Output of a DFT surrogate for known or invented materials

When LiZrIrSi in F-43m is calculated with ML-r²SCAN, the bulk modulus B0 is 173 GPa.

We ran ML-r²SCAN on Ba₂ErSnB₄Mo in Pbam and found that its bulk modulus B0 is 66 GPa.

When FSn₂Si in Pnma is calculated with ML-r²SCAN, the bulk modulus B0 is 31.6 GPa.

We ran ML-r²SCAN on SrMo₂O₇ in P2/c and found that its bulk modulus B0 is 34.8 GPa.